Properties predicted by machine learning (not calculations):

CuInZr2 (No. 139) by ML-DFT (r2SCAN) -> lowest plasmon frequency 14.3 eV
ordered Mg0.5Zn2.5Zr2 (No. 123) by ML-DFT (r2SCAN) -> lowest plasmon frequency 14.7 eV
Al3PdSc2 (No. 166) by ML-DFT (r2SCAN) -> lowest plasmon frequency 15.2 eV
ordered Mg3In0.8Al0.2 (No. 123) by ML-DFT (r2SCAN) -> lowest plasmon frequency 11.4 eV